Every entry in this file is a machine-learned estimate of what the listed functional would return, not a calculated or measured result. Some random noise has been added.

In this work, the bulk-to-interface segregation energy for the Ir2Si/Si(110) heterointerface hosting the indium-on-Si substitution (remark: an idealized interface) at the ML-r²SCAN level is about -1.50 eV.
The segregation energy per atom (most stable interface position minus a position inside the semiconductor) that ML-r²SCAN assigns to an interface between YNi and Si(001) containing interstitial nitrogen (remark: an idealized interface) is -2.5 eV.
Entry for an interface between La3Sn7 (relaxed from COD 1563210) and SiGe(001) containing an interstitial sulfur atom (remark: an idealized interface): ML-r²SCAN segregation energy (minimum dopant energy over interface sites minus its energy within the semiconductor) = about -4.46 eV.
ML-r²SCAN dopant segregation energy for an extra hydrogen atom between lattice sites at the interface that Si(111) forms with Al (remark: an idealized interface): -1.17 eV.
According to ML-r²SCAN, the segregation energy (negative when the best interface site is more stable than a site inside the semiconductor) for an interface between Ru and Ge(110) containing the nitrogen interstitial (remark: an idealized interface) equals -1.9 eV.
The table lists the ML-r²SCAN dopant segregation energy (positive if the dopant prefers the semiconductor interior to every interface site) for the gold interstitial at the plane of contact between Zn0.7Zr0.3O1.3 and Si(001) (remark: an idealized interface; a learned potential made the glass) as -1.9 eV.
System: the indium-on-Si substitution at the plane of contact between TiPt8 and Si(110) (remark: an idealized interface); functional: ML-r²SCAN; segregation energy (best interface site versus semiconductor bulk, negative values favour pile-up): about -1.8 eV.
For the interfacial segregation energy for interstitial hydrogen sitting between the ScGe (CrB type) film and the Ge(111) surface (remark: an idealized interface), the ML-r²SCAN value is -1.18 eV.
